The (01$\bar{1}$2) face of Cu1 Lu1 S1 Se1 (space group P3m1) was studied in ML-r²SCAN, where its valence band maximum below the vacuum level equals 4.96 eV.
Within ML-r2SCAN+rVV10, the (102) surface of Na2GaAlTe4 (space group I-42m) is found to have a valence band maximum below the vacuum level of 5.04 eV.
The (001) face of Mo4 Rb2 Se9 Te2 Ti1 (space group P$\bar{1}$) was studied in ML-r²SCAN, where its valence band maximum below the vacuum level equals 2.63 eV.
The (10$\bar{1}$4) face of Co1 Fe1 Nb1 Sn1 Te1 Zr1 (space group R3m) was studied in ML-r²SCAN, where its valence band maximum below the vacuum level equals 3.79 eV.
Within ML-r²SCAN, the (11$\bar{2}$0) face of nickel(II) aluminate (space group R$\bar{3}$) is found to have a valence band maximum below the vacuum level of 5.74 eV.
Within ML-r²SCAN, the (010) surface of Sr2CrO5 (space group Pna21) is found to have a valence band maximum below the vacuum level of 5.11 eV.
The (110) face of O5 S1 Ti2 (space group P$\bar{4}$2$_1$c) was studied in ML-r²SCAN, where its valence band maximum below the vacuum level equals 6.02 eV.
The (-111) surface of NbPSF6 (space group P-1) was studied in ML-r2SCAN+rVV10, where its valence band maximum below the vacuum level equals 7.40 eV.
The (010) face of Cd4 Mg3 S4 Se4 Zn1 (space group Pmn2$_1$) was studied in ML-r²SCAN, where its valence band maximum below the vacuum level equals 6.35 eV.
The (100) surface of Ra3Sr3Sb4O16 (space group Amm2) was studied in ML-r2SCAN+rVV10, where its valence band maximum below the vacuum level equals 4.52 eV.
The (010) face of As1 Ca1 I1 O2 (space group P2$_1$/m) was studied in ML-r²SCAN, where its valence band maximum below the vacuum level equals 6.26 eV.
The (010) surface of ZnAlAsTe (space group Pmn21) was studied in ML-r²SCAN, where its valence band maximum below the vacuum level equals 5.24 eV.
The (001) face of Ga1 Rh3 S6 (space group I4$_1$/amd) was studied in ML-r2SCAN+rVV10, where its valence band maximum below the vacuum level equals 5.48 eV.
The (211) surface of RbInS2 (space group I4/mcm) was studied in ML-r²SCAN, where its valence band maximum below the vacuum level equals 5.11 eV.
Within ML-r²SCAN, the (001) surface of BaBiBS4 (space group P-1) is found to have a valence band maximum below the vacuum level of 5.60 eV.
The (010) face of N3 W1 Y1 (space group Pca2$_1$) was studied in ML-r²SCAN, where its valence band maximum below the vacuum level equals 5.98 eV.